Crystal  Symmetry  System  Method  Remark  Valence band maximum below the vacuum level [eV]
SmLiGeO4  Pbcn, orthorhombic  (001) surface  ML-r²SCAN  4f levels left out  6.61
Ti2V2Cr3RuO12  P1  (01-1) surface  ML-r²SCAN  -  4.40